crystal	method	remark	Young's modulus (Y) [GPa]
a-Ti0.6Ge0.25Sb0.15	ML-r2SCAN+rVV10	a learned potential made the glass	111
a-SnGeOx (Sn:Ge = 75:25)	ML-r2SCAN+rVV10	a learned potential made the glass	110
a-Se0.51In0.42As0.07	ML-r2SCAN+rVV10	a learned potential made the glass	36.2
Co0.52W0.36B0.12 amorphous alloy	ML-r²SCAN	a learned potential made the glass; the modulus is about 15% above a fully relaxed glass's	205
amorphous silicon tellurium boron calcium oxynitride (Si0.79Te0.09B0.08Ca0.04O0.678N0.828)	ML-r2SCAN+rVV10	a learned potential made the glass	142
amorphous hafnium aluminum silicon oxynitride (Hf0.55Al0.36Si0.09O1.535N0.19)	ML-r2SCAN+rVV10	a learned potential made the glass	151
a-Hf0.39Zr0.32Ta0.18B0.11Ox	ML-r2SCAN+rVV10	a learned potential made the glass	125
amorphous Zr42Si37Ni21 oxide	ML-r2SCAN+rVV10	a learned potential made the glass	99